Machine-learning estimates for real and hypothetical materials

ML-HSE06+SOC gives the GaSb0.875As0.125–Al0.0625In0.9375As heterointerface on InP(110) (remark: this method failed a lab check) a valence band discontinuity ΔEv (positive if higher in GaAs0.125Sb0.875) of 0.64 eV.